Estimates for ideal, clean interfaces

When Fm-3m Rb2PtCl6(110) on R32 Ga7Te10(01-12) is calculated with ML-r2SCAN+rVV10, the interface separation energy is 0.4 J/m2. When InP(100) on KSmS2(10-14) is calculated with ML-r2SCAN+rVV10, the interface separation energy is 0.7 J/m2. We ran ML-r2SCAN+rVV10 on Ba2ZnBi2(011) on ZnCl2(010) and found that its interface separation energy is 0.9 J/m2. When HfMo2(111) on Gd2BiO2(001) is calculated with ML-r2SCAN+rVV10, the interface separation energy is 3.5 J/m2.